README: all listed values are machine-learned estimates of what the stated method would give and should not be cited as calculations or measurements. Some random noise has been added.

For the pair dissociation energy (energy needed to split the neutral pair into isolated neutral defects) of litharge-type SnO containing the Au-on-Sn substitution and Mg on the Sn sublattice as nearest neighbours, ML-estimated HSE06 yields 0.5 eV.
For the pairing energy (isolated neutral defects minus neutral pair, positive if bound) for the Zr_i defect next to Li at an interstitial site in SnO, the ML-estimated HSE06 value is 0.63 eV.
In this work, the pair binding energy (neutral charge states, negative if unbound) for monolayer WSe2 containing the Te_Se substitutional defect and an adsorbed Co atom as nearest neighbours at the ML-estimated HSE06 level is 0.72 eV.
For the Bi-on-Ge substitution immediately neighbouring a vacant O site in quartz-type GeO2, the binding energy (cost of moving the two defects far apart, all species neutral) at the ML-estimated HSE06 level of theory is about 3.4 eV.
Within the ML-estimated HSE06 approximation, the pair binding energy (neutral charge states, negative if unbound) for the V_C defect in 3C-SiC after capturing an interstitial Li atom takes the value about 1.5 eV.
Entry for monolayer WS2 containing the Na-on-W substitution and an added C atom on top of the layer as nearest neighbours: ML-estimated HSE06 neutral complex binding energy = about 1.29 eV.
The ML-estimated HSE06 value of the neutral complex binding energy for Pd on the Ge sublattice as a nearest neighbour of one F atom in an interstitial position in rutile GeO2 is 1.3 eV.
